Learned estimates of DFT results for possibly hypothetical materials

| formula | space group | functional | predicted bandgap [eV] |
|---|---|---|---|
| In2RbSbTe2 | P-4m2 | ML-HSE06+D3 | 0.90 |
| S3TaTlU | Cmcm | ML-HSE06 hybrid DFT | 0.00 |
| NaZnYS3 | Fm-3 | ML-HSE06 hybrid DFT | 3.27 |
| Fe3Ge3S7Se4 | P1 | ML-DD-RSH-CAM with spin-orbit coupling | 2.01 |
| ZnCl2 (zinc chloride) | Cmce | ML-HSE06 hybrid DFT | 5.52 |
| As2Na2S6Sn | P-3 | ML-HSE06 hybrid DFT | 1.84 |
| Ni11Pd11S24Te24 | R-3m | ML-HSE06 hybrid DFT | 0.00 |
| In6S3Sb2Te | R-3m | ML-HSE06 hybrid DFT | 0.00 |
| BrCs2HO | P21/m | ML-HSE06 hybrid DFT | 5.06 |
| C7H5Cl2NS | P21/c | ML-HSE06 hybrid DFT | 3.95 |
| LaMoS14Ta3W3 | P-6 | ML-HSE06 hybrid DFT | 1.61 |
| NiO2SeSi | Cmce | ML-HSE06 hybrid DFT | 2.53 |